Surrogate-model predictions for real and hypothetical materials (not calculations)

* Ba3Ru2O7 (Ccce), O migration by the interstitial mechanism, path: the easiest: ML-r2SCAN on a learned potential's paths migration barrier 1.2 eV
* Ga4Ge3 (C2/m), Ge migration by the interstitial mechanism, path: the easiest: ML-r2SCAN on a learned potential's paths migration barrier 0.4 eV
* VInCoMoO$_8$ (C222$_1$), cobalt diffusion via vacancies, ion charge: 2, path: the easiest: ML-r2SCAN+U on a learned potential's paths migration barrier 1.5 eV
* Sr$_2$Ti$_2$V$_3$Te$_2$S$_6$ (P2/c), migration of the sulfur interstitial, path: the easiest: ML-HSE06 on a learned potential's paths migration barrier 0.7 eV
* C10H6Te2 (P-1), C migration by the vacancy mechanism, path: the easiest: ML-r2SCAN on a learned potential's paths migration barrier 0.9 eV
* AgFeP$_2$O$_7$ (P2$_1$/c), phosphorus diffusion via vacancies, ion charge: 2, path: the easiest: ML-r2SCAN on a learned potential's paths migration barrier 2.0 eV
* CuZnGaSe$_3$ (Cm), copper diffusion via vacancies, ion charge: 1, path: the easiest: ML-r2SCAN+rVV10 on a learned potential's paths migration barrier 1.0 eV
* Ba4Li4InGa3O12 (P1), In migration by the vacancy mechanism, charge: 1, path: the easiest: ML-r2SCAN on a learned potential's paths migration barrier 2.0 eV
* CsHgF3 (Pm-3m), F migration by the vacancy mechanism, charge: -1, path: the easiest: ML-HSE06 on a learned potential's paths migration barrier 0.2 eV
* MgGa$_2$SnO$_6$ (R3), oxygen diffusion via vacancies, ion charge: -2, path: the easiest: ML-r2SCAN on a learned potential's paths migration barrier 1.3 eV
* HgSr$_2$O$_3$ (R$\bar{3}$m), strontium diffusion via vacancies, ion charge: 2, path: the easiest: ML-r2SCAN on a learned potential's paths migration barrier 1.2 eV
* Sc3CuSiSe7 (P63), Cu migration by the vacancy mechanism, charge: 1, path: the easiest: ML-HSE06 on a learned potential's paths migration barrier 0.6 eV
* orthorhombic perovskite SrHfO$_3$ (Pnma), strontium diffusion via vacancies, ion charge: 2, path: the easiest: ML-HSE06 on a learned potential's paths migration barrier 3.4 eV
* Ca$_2$Ge$_7$O$_{16}$ (R$\bar{3}$), oxygen diffusion via vacancies, ion charge: -2, path: the easiest: ML-r2SCAN on a learned potential's paths migration barrier 0.8 eV
* Sr$_3$In$_8$ (Immm), migration of the indium interstitial, path: the easiest: ML-r2SCAN on a learned potential's paths migration barrier 0.3 eV
* ordered AlSb$_{0.5}$P$_{0.5}$ (F$\bar{4}$3m), aluminum diffusion via vacancies, ion charge: 3, path: the easiest: ML-r2SCAN+rVV10 on a learned potential's paths migration barrier 1.4 eV